In(101) on a Pt-terminated PtCoO2(0001) (delafossite structure) substrate by ML-r2SCAN+rVV10 (remark: this method failed a lab check) => contact angle 0 °
Tl(0001) on a Sr-terminated SrZrO3(101) (orthorhombic perovskite structure) substrate by ML-r2SCAN+rVV10 (remark: this method failed a lab check) => contact angle 75 °
Co(0001) on a LiTaO3(10−10) (lithium niobate structure) substrate by ML-r2SCAN+rVV10 (remark: this method failed a lab check) => contact angle 121 °
Pd(111) on Nb2O5(100) (B-type pentoxide structure) by ML-r2SCAN+rVV10 (remark: this method failed a lab check) => contact angle 116 °
CuAu(101) on a B-terminated TaB2(0001) (aluminium diboride structure) substrate by ML-r2SCAN+rVV10 (remark: this method failed a lab check) => contact angle 30 °
Cu(111) on N-ended Ti3AlN(111) (antiperovskite structure) by ML-r2SCAN+rVV10 (remark: this method failed a lab check) => contact angle 54 °
CoAl(110) on a ZnF2(110) (rutile structure) substrate by ML-r2SCAN+rVV10 (remark: this method failed a lab check) => contact angle 135 °
Cr(110) on V-ended V3Si(001) (A15 structure) by ML-r2SCAN+rVV10 (remark: this method failed a lab check) => contact angle 69 °